Estimates, from a fitted model

ML-estimated formation enthalpy [eV/atom]
aluminum silver telluride (Al₅AgTe₈), -0.56
O9 Ta3 Tb1 (C2/m), -3.29
Tb2Ti, -0.04
Al2HgO4, -2.58
SbGd3, -0.78
intermetallic Hf₃Re, -0.23
F2 Se1, -1.39
H5 P1, 0.05
As5 Rb5 S12, -0.70
platinum dibromide, -0.32
magnesium tin oxide (Mg₂Sn₃O₇), -2.25
N2 Se1 Zr2, -1.88
Cr2 H4 O10 Ti1, -1.67
Cu2Ge7O16, -1.75
tungsten niobium oxide (WNbO₄), -2.43
Ca1 F1 O4 Sc1 Si1, -3.67